Machine-learning estimates (not simulated directly).

Task: estimate the ML-r²SCAN+rVV10 result for non-crystalline HfO2-B2O3-P2O5 (molar ratio 82.4:14.1:3.5) (remark: a learned potential made the glass).
Answer: formation energy -3.40 eV/atom

Q: What does ML-r²SCAN+rVV10 give for non-crystalline Lu2O3-ZrO2 (molar ratio 65.3:34.7) (remark: a learned potential made the glass)?
A: The formation energy is -3.73 eV/atom.

Task: estimate the ML-r²SCAN result for amorphous W60Co23La17 (remark: a learned potential made the glass).
Answer: formation energy 0.39 eV/atom

Q: What does ML-r²SCAN+rVV10 give for amorphous Ag75Ga25 oxide (remark: a learned potential made the glass)?
A: The formation energy is -0.99 eV/atom.

Task: estimate the ML-r²SCAN result for non-crystalline Zr57N43 (remark: a learned potential made the glass).
Answer: formation energy -1.38 eV/atom

Q: What does ML-r²SCAN+rVV10 give for non-crystalline PbO-La2O3-Ta2O5-SiO2 (molar ratio 77.5:6.7:5.6:10.1) (remark: a learned potential made the glass)?
A: The formation energy is -2.04 eV/atom.

Task: estimate the ML-r²SCAN+rVV10 result for non-crystalline Si0.48La0.37Al0.15O0.55N0.79 (remark: a learned potential made the glass).
Answer: formation energy -2.18 eV/atom

Q: What does ML-r²SCAN give for a-Fe59Sn24Co17 (remark: a learned potential made the glass)?
A: The formation energy is 0.17 eV/atom.

Task: estimate the ML-r²SCAN+rVV10 result for non-crystalline ZnO-TeO2-WO3 (molar ratio 56:29:15) (remark: a learned potential made the glass).
Answer: formation energy -1.66 eV/atom

Q: What does ML-r²SCAN+rVV10 give for amorphous Si40B28Ga18Mo14 oxide (remark: a learned potential made the glass)?
A: The formation energy is -2.59 eV/atom.

Q: What does ML-r²SCAN+rVV10 give for non-crystalline Hf0.78Zr0.15Si0.07O1.43N0.38 (remark: a learned potential made the glass)?
A: The formation energy is -3.22 eV/atom.

Task: estimate the ML-r²SCAN+rVV10 result for non-crystalline Ta2O5-ZrO2-SiO2 (molar ratio 37:32.9:30.1) (remark: a learned potential made the glass).
Answer: formation energy -3.14 eV/atom